Estimated by a model fitted to DFT

α-Al₂O₃, fluorine–nitrogen defect pair (F_O–Nᵢ)
functional: ML-predicted HSE06
complex binding energy (isolated defects minus complex) for (F_O-Nᵢ)⁺¹ from F_O⁺¹ + Nᵢ⁰: 0.3 eV

monoclinic HfO₂ [P2₁/c, no. 14], iron–nitrogen defect pair (Fe_Hf–N_O)
functional: ML-predicted HSE06
complex binding energy (isolated defects minus complex) for (Fe_Hf-N_O)⁺⁵ from Fe_Hf⁺¹ + N_O⁺⁴: 1.18 eV

wurtzite AlN, hafnium interstitial migration, q=0
functional: surrogate r²SCAN
migration barrier: 1.85 eV

beta-SiC, nickel–hydrogen defect pair (Ni_C–Hᵢ)
functional: surrogate HSE06
remark: shallow levels aren't counted
transition level ε(0/-1) measured from the VBM: 1.72 eV

monoclinic Ga₂O₃, hafnium–lanthanum defect pair (Hf_Ga–La_Ga)
functional: ML-predicted HSE06
complex binding energy (isolated defects minus complex) for neutral pair from neutral constituents: 0.1 eV

sinoite (Si₂N₂O), nitrogen–titanium defect pair (N_O–Ti_Si)
functional: estimated HSE06
complex binding energy (isolated defects minus complex) for (N_O-Ti_Si)⁰ from N_O⁰ + Ti_Si⁰: -0.02 eV

bixbyite Sc₂O₃, diffusion of the F_O-v_O complex, q=+1
functional: estimated r²SCAN
migration barrier: 2.28 eV

2H-WSe₂, aluminum–niobium defect pair (Al_W–Nb_W)
functional: surrogate HSE06
complex binding energy (isolated defects minus complex) for (Al_W-Nb_W)⁻³ from Al_W⁻² + Nb_W⁻¹: -0.91 eV

monoclinic ZrO₂, diffusion of the Fe_Zr-v_Zr complex, q=0
functional: surrogate HSE06
migration barrier: 3.38 eV

rhombohedral YOF, ruthenium interstitial migration, q=+4
functional: estimated r²SCAN
migration barrier: 2.6 eV

Si-I, complex formed by substitutional vanadium and a single vacancy
functional: ML-HSE06
complex binding energy (isolated defects minus complex) for Fermi level in the middle of the gap: 2.01 eV

c-BN, iodine–titanium defect pair (I_N–Ti_B)
functional: ML-HSE06
complex binding energy (isolated defects minus complex) for Fermi level in the middle of the gap: -0.17 eV